Surrogate-model predictions for materials that may not exist:

compound; method; remark; work of separation (WoS) [J m⁻²]
P-6m2 MoC(11-20) on R-3m KDyS2(0001); ML-r2SCAN+rVV10; this method failed a lab check; 0.40
Sr3Sn2O7(100) covered by Cu3Ge(100); ML-r2SCAN+rVV10; this method failed a lab check; 0.83
LiOH(001) covered by ScPt(111); ML-r2SCAN+rVV10; this method failed a lab check; 0.74
RuS2(100) covered by tetragonal YSi2(101); ML-r2SCAN+rVV10; this method failed a lab check; 1.94
cubic CuI(110) covered by BaF2(111); ML-r2SCAN+rVV10; this method failed a lab check; 0.27
BaS(100) covered by CaZrO3(001); ML-r2SCAN+rVV10; this method failed a lab check; 0.70
Ge(110) covered by CaCd2Sb2(0001), coincidence cell 4; ML-r2SCAN+rVV10; this method failed a lab check; 1.01
NaCl(100) covered by Pb2OClF(111), coincidence cell 2; ML-r2SCAN+rVV10; this method failed a lab check; 0.37
ScAl3N4(010) [wurtzite (11-20)] covered by MgS(100); ML-r2SCAN+rVV10; this method failed a lab check; 1.47
P-3m1 Ta2C(01-11) on I4/mmm Ba2ZrO4(001); ML-r2SCAN+rVV10; this method failed a lab check; 1.27
MgSiAs2(100) covered by LaSF(001); ML-r2SCAN+rVV10; this method failed a lab check; 0.71
Rb2PtCl6(111) covered by RuGa2(111), coincidence cell 2; ML-r2SCAN+rVV10; this method failed a lab check; 0.69